Approximate values from a learned model for materials that may not exist (not first-principles results)

When Ni4B3 on diamond(001) is calculated with ML-r2SCAN with HSE06 band edges (remark: this method failed a lab check), the n-type Schottky barrier is 4.50 eV.
When a Rh₂P contact to Si(111), with B segregated at the interface is calculated with ML-r2SCAN with HSE06 band edges (remark: this method failed a lab check), the n-type Schottky barrier is 0.66 eV.
When a HfSi contact to GaN(0001) is calculated with ML-r2SCAN with HSE06 band edges (remark: this method failed a lab check), the n-type Schottky barrier is 0.51 eV.
We ran ML-r2SCAN with HSE06 band edges on a Pt₃Si contact to GaSb(100) (remark: this method failed a lab check) and found that its n-type Schottky barrier is 0.43 eV.